A fitted model's guesses for real and hypothetical materials:

hafnium zirconium tantalum phosphide HfZr2TaP4 (P2/m)
functional: ML-r²SCAN
real part of the dielectric constant at a wavelength of 633 nm: -3.7

YIrPdZn (P-6)
functional: ML-r²SCAN
real part of the dielectric constant at a wavelength of 633 nm: -3.9

Al2Ga3Ir10C5 (Pmm2)
functional: ML-r²SCAN
real part of the dielectric constant at a wavelength of 633 nm: 7.0

V-Co-Ir compound VCoIr2 (P4/mmm)
functional: ML-r²SCAN
real part of the dielectric constant at a wavelength of 633 nm: -1.2

La3RhPd2In2Ge (Amm2)
functional: ML-r²SCAN
real part of the dielectric constant at a wavelength of 633 nm: 1.5

Nb2MoZn6 (R-3m)
functional: ML-r²SCAN
real part of the dielectric constant at a wavelength of 633 nm: 4.6

Ba-Sr-Ag compound BaSr5Ag6 (Cmmm)
functional: ML-r²SCAN
real part of the dielectric constant at a wavelength of 633 nm: 2.3

aluminum yttrium selenide AlYSe (R-3m)
functional: ML-r²SCAN+rVV10
real part of the dielectric constant at a wavelength of 633 nm: 3.2